A fitted model's guesses for possibly hypothetical materials (not simulated directly)

fcc Cu(111) covered by rhombohedral HgIn(011̄2) by ML-r²SCAN+rVV10 → contact potential -0.90 eV
RuAuZn in P4/nmm by ML-r2SCAN meta-GGA → largest spin moment within a sphere 0.52 μB
Ca3MgBi2I2 in Cc by ML-r2SCAN meta-GGA → predicted least direct gap 1.46 eV
TiMoZn in P4/nmm by ML-r2SCAN meta-GGA → permittivity at 633 nm (ε2) 33.8
Na₂Cd₃S₆ in P4̄m2 by ML-HSE06 hybrid DFT → predicted least direct gap 2.18 eV
CsRb₃Li₄Te₄ in Pca2₁ by ML-r²SCAN+rVV10 → highest longitudinal phonon frequency at gamma 349 cm-1
Hf₉Ti₂MnNb₁₀Al₅ in Cmmm by ML-r2SCAN meta-GGA → interband ε2 (0.5 eV) 101
Mg₃RuZn₂ in P3̄m1 by ML-r2SCAN meta-GGA → elastic constant (C12) 56 GPa
CsZr₂₈Se₃₀ in P6̄ by ML-r2SCAN meta-GGA → interband ε2 (3 eV) 7.8
AgAuSe in Cmcm, at T = 300 K by ML-r²SCAN+rVV10 → lattice thermal conductivity in 100 nm grains 0.82 W/(m K)
La₅Zn₂Ir₅ in C2/m by ML-r2SCAN meta-GGA → interband ε2 (1.5 eV) 26.7
Fr₅LaCl₈ in I4̄ by ML-HSE06 hybrid DFT → predicted band gap with spin-orbit coupling 5.87 eV
Au₅Al₂ in P6₃/mmc by ML-r2SCAN meta-GGA → interband ε2 (1.5 eV) 27.0
KIn₂UF₈ in P2/m by ML-r²SCAN+rVV10 shifted to the HSE06 gap → efficiency of an ideal solar cell 0.5 μm thick by direct absorption 19.6 %
ZnMnTi(PO₄)₃ in Cc by ML-PBEsol+U → largest clamped film e31f 0.316 C/m²
Mg₄Rh₃Zn in I4/mmm by ML-r2SCAN meta-GGA → absorption of a small sphere in water (700 to 1350 nm) 4.06 μm²/μm³